Neural-network predictions for possibly hypothetical materials (not first-principles results):

Calculations on the (11-20) surface of CaLaAl in R-3m with ML-DFT (r2SCAN) yield a work function of 3.0 eV. Calculations on a (112)-oriented CeFeGe3 surface in I4mm with ML-DFT (r2SCAN) yield a work function of 4.0 eV. With ML-DFT-PBEsol, we obtain for the (100) surface of Ce5Si4 in P41212 a work function of 3.1 eV. Calculations on a (210)-oriented ZrZnGa2 surface in Pmma with ML-DFT (r2SCAN) yield a work function of 4.2 eV. With ML-r²SCAN+rVV10, we obtain for a (01-15)-oriented Ni3Sn2S2 surface in R-3m a work function of 4.7 eV. Calculations on the (111) surface of La3ZnO in Pm-3m with ML-DFT-PBEsol yield a work function of 3.2 eV. Calculations on a (001)-oriented KCoSb surface in P4/nmm with ML-DFT (r2SCAN) yield a work function of 1.9 eV. Calculations on a (10-1)-oriented CaAu2Sb2 surface in P2_1/m with ML-DFT (r2SCAN) yield a work function of 4.2 eV. Calculations on the (520) surface of CaPdAg in P213 with ML-DFT (r2SCAN) yield a work function of 3.3 eV. Calculations on a (021)-oriented Ba4GeSb surface in C2/c with ML-DFT (r2SCAN) yield a work function of 2.2 eV. Calculations on a (01-11)-oriented MnCoAs2 surface in P-3m1 with ML-DFT (r2SCAN) yield a work function of 4.6 eV. With ML-DFT (r2SCAN), we obtain for a (100)-oriented Al2HfN3 surface in P4_2/mmc a work function of 2.8 eV. Calculations on a (212)-oriented Mn4Zn2BRu3Pt10 surface in P4/mmm with ML-DFT (r2SCAN) yield a work function of 4.9 eV. Calculations on a (13-1)-oriented Ni2RhPt8 surface in C2/m with ML-DFT (r2SCAN) yield a work function of 5.4 eV. With ML-DFT (r2SCAN), we obtain for a (011)-oriented V3W3B4 surface in Amm2 a work function of 4.4 eV. Calculations on a (201)-oriented ordered LiSb0.6As0.4 surface in Pnma with ML-DFT-PBEsol yield a work function of 3.9 eV.